Q: What does ML-DFT (r2SCAN) give for Ca6HfS8 (Fm-3m)?
A: The mass density is 3.1 g/cm³.

Task: estimate the ML-r2SCAN+rVV10 result for W3N4 (C2/m).
Answer: mass density 13 g/cm³

Q: What does ML-DFT (r2SCAN) give for Bi15Th16AsO56 (R-3m)?
A: The mass density is 10 g/cm³.

Q: What does ML-r2SCAN+U give for CrFeSr$_{3}$O$_{7}$ (#107)?
A: The mass density is 5.3 g/cm³.

Q: What does ML-DFT (r2SCAN) give for Tm$_{2}$Ge$_{2}$O$_{7}$ (#227)?
A: The mass density is 8.4 g/cm³.

Task: estimate the ML-DFT (r2SCAN) result for Rh$_{2}$Ru$_{3}$Au$_{8}$ (#12).
Answer: mass density 16 g/cm³

Q: What does ML-DFT (r2SCAN) give for ZnPd$_{3}$Yb (#63)?
A: The mass density is 11 g/cm³.

Task: estimate the ML-DFT (r2SCAN) result for SnY$_{4}$CSb (#63).
Answer: mass density 5.6 g/cm³

Q: What does ML-DFT (r2SCAN) give for Pt$_{3}$VY$_{2}$Si$_{4}$ (#115)?
A: The mass density is 8.9 g/cm³.

Task: estimate the ML-DFT (r2SCAN) result for TaAlPb$_{2}$O$_{6}$ (#225).
Answer: mass density 10 g/cm³

Task: estimate the ML-DFT (r2SCAN) result for CuNi$_{6}$Sb$_{2}$ (#189).
Answer: mass density 9 g/cm³

Q: What does ML-r2SCAN+rVV10 give for Cs$_{4}$OC$_{10}$ (#59)?
A: The mass density is 3.5 g/cm³.